According to ML-HSE06, a vacant H site in sodium tetrahydridogallate (space group No. 62) (remark: further charges may be stable) has a (+1/0) thermodynamic transition level above the valence band edge of 3.9 eV.

At the ML-HSE06 level, ZnPdO3 (space group R-3) shows an estimated electronic band gap of 2.8 eV.

At the ML-HSE06 level, SiLaTaOxNy glass (Si:La:Ta = 89:6:5, O:N = 78:22) (remark: a learned potential made the glass) shows an estimated band gap including tail states of 4.2 eV.

At the ML-r²SCAN+rVV10 with HSE06 band edges level, the Mg2NF(001) (I41/amd)/Lu2WO6(100) (P2/c) heterojunction shows a VBM of Mg2NF relative to Lu2WO6 of 2.7 eV.

According to ML-r2SCAN, the germanium–molybdenum anti-site defect pair in Mo3Ge (space group No. 223) (charge: 0) has a swap energy ΔE_swap for two nearby atoms of 3.0 eV.

At the ML-r2SCAN level, a dilute Si solute in Rh (space group Fm-3m) shows a solution enthalpy referenced to the pure solute element of -1.6 eV.

At the ML-r2SCAN level, Zn7P10 (space group No. 118) shows a κ_L (avg., isotopically pure, 300 K, r2SCAN-BTE) of 2.8 W/m·K.

According to ML-r2SCAN, the (1 0 2) surface plane of Ni4MgGe (space group No. 26) has a surface energy σ of 1.7 J m⁻².

According to ML-r2SCAN, amorphous Ta51Si28Ti21 oxynitride with 23% N (remark: a learned potential made the glass) has an energy of formation per atom of -2.4 eV per atom.

According to ML-HSE06, silver(I) selenate (space group No. 70) has an estimated electronic band gap of 2.1 eV.

At the ML-r2SCAN level, the dilute limit of Pt doping in elemental phosphorus (space group No. 139) shows a solution enthalpy referenced to the pure solute element of -0.3 eV.

At the ML-RPBE level, the (1 0 0) surface plane of ZrCo2Al5 (space group No. 139) shows a chlorine adsorption energy calculated with the RPBE functional of -1.7 eV.

According to ML-r²SCAN+rVV10, a film of Ni(111) on Mo2C(110) (remark: this method failed a lab check) has a work of separation (WoS) of 4.2 J m⁻².

At the ML-r²SCAN+rVV10 with HSE06 band edges level, Pm-3m Ti3InN(100) on R-3m NaTmS2(0001) (remark: this method failed a lab check; 4f levels left out) shows an n-SBH of 0.9 eV.

According to ML-HSE06, N on O's site in YVO4 (space group Cmcm) (remark: further charges may be stable) has a (+1/0) thermodynamic transition level above the valence band edge of 1.3 eV.

At the ML-r2SCAN level, FeRuIrGe (space group No. 216) shows a plasma energy ħω_p of 4.2 eV.